Surrogate-model predictions for possibly hypothetical materials (not first-principles results):

formula	space group	case	functional	remark	ionization potential [eV]
Ba2ZrCeO6	Fm-3m	(110) surface, from the bulk band edges	ML-hybrid DFT (HSE06)	-	6.8
MgRu2O6(0001)	P-31m, no. 162	from the bulk band edges	ML-DFT (r2SCAN)	-	7.4
Y4Zr3O12(0001)	R-3, no. 148	from the bulk band edges	ML-DFT (r2SCAN)	-	6.6
SrIn2O4 (strontium indate)	R3, no. 146	(10-10) surface plane, from the bulk band edges	ML-hybrid DFT (HSE06)	-	6.3
Ca6MnN5	P63/mcm	(10-12) surface, from the bulk band edges	ML-DFT (r2SCAN)	-	2.4
Fe7CrMo12O48(001)	P1, no. 1	from the bulk band edges	ML-r2SCAN+U	-	8.2
HgCd2Te2Se(110)	Cmc2_1, no. 36	from the bulk band edges	ML-r2SCAN+rVV10	-	5.5
BaN2F12	P-1	(001) surface, from the bulk band edges	ML-r2SCAN+rVV10	-	10.1
Li3RhO3(0001)	R-3, no. 148	from the bulk band edges	ML-hybrid DFT (HSE06)	-	3.8
Ba3SrTi2S4O16	P4bm	(100) surface, from the bulk band edges	ML-hybrid DFT (HSE06)	-	6.5
K2SrO2(11-1)	C2/c, no. 15	from the bulk band edges	ML-DFT (r2SCAN)	-	2.4
GaAsTe(101)	Pnma, no. 62	from the bulk band edges	ML-hybrid DFT (HSE06)	-	5.1
BONH2(001)	P1, no. 1	from the bulk band edges	ML-DFT (r2SCAN)	-	6.1
Rb2Bi4As2S9(-123)	P1, no. 1	from the bulk band edges	ML-r2SCAN+rVV10	-	5.1
BaNiAs2O7	P-1	(010) surface, from the bulk band edges	ML-hybrid DFT (HSE06)	-	7.9
ZnBeTe2(130)	Pmc2_1, no. 26	from the bulk band edges	ML-hybrid DFT (HSE06)	-	5.5
KBiP2S7(10-2)	P2_1/c, no. 14	from the bulk band edges	ML-hybrid DFT (HSE06)	-	6.4
GdTaO4 (gadolinium tantalate)	C2/c, no. 15	(11-1) surface plane, from the bulk band edges	ML-hybrid DFT (HSE06)	-	6.4
V2W2O11(001)	P2_12_12_1, no. 19	from the bulk band edges	ML-hybrid DFT (HSE06)	-	9.2
NbOF3 (niobium oxytrifluoride)	Imm2, no. 44	(110) surface plane, from the bulk band edges	ML-hybrid DFT (HSE06)	-	10.9
SrCaSbF(100)	P4/nmm, no. 129	from the bulk band edges	ML-DFT (r2SCAN)	-	3.3
CaSe (calcium selenide)	Fm-3m, no. 225	(100) surface plane, from the bulk band edges	ML-hybrid DFT (HSE06)	-	5.2
Bi2MgPtO6	P21/c	(010) surface, from the bulk band edges	ML-DFT (r2SCAN)	-	5.6
K3PaO4(131)	Cmmm, no. 65	from the bulk band edges	ML-hybrid DFT (HSE06)	-	4.3
MgSr3O4(100)	P-43m, no. 215	from the bulk band edges	ML-hybrid DFT (HSE06)	-	4.2
Ca4NiS5	Immm	(105) surface, from the bulk band edges	ML-DFT (r2SCAN)	-	4.6
Ag3(AsF6)I2(20-1)	C2/m, no. 12	from the bulk band edges	ML-hybrid DFT (HSE06)	-	6.9
C8H2Ni2O6	R3m	(11-20) surface, from the bulk band edges	ML-DFT (r2SCAN)	-	6.2
KBa2O(PO4)	I4/mcm	(101) surface, from the bulk band edges	ML-hybrid DFT (HSE06)	-	4.6
Sn2GeAs4(010)	Pc, no. 7	from the bulk band edges	ML-r2SCAN+rVV10	-	4.9
MgBeTe2(102)	I-42d, no. 122	from the bulk band edges	ML-DFT (r2SCAN)	-	5.7
Nd2Mn2GeO8(010)	C2/m, no. 12	from the bulk band edges	ML-hybrid DFT (HSE06)	4f levels left out	6.0